Estimated by a model fitted to DFT

Interstitial Si diffusion in AlN (aluminium nitride) (q=-2) was studied in ML-predicted r2SCAN, where its migration barrier equals 1.44 eV.

Interstitial Ge diffusion in hexagonal WS2 (tungsten(IV) sulfide) (space group P63/mmc, No. 194) (bulk 2H, q=+2) was studied in ML-estimated r2SCAN, where its migration barrier equals 1.38 eV.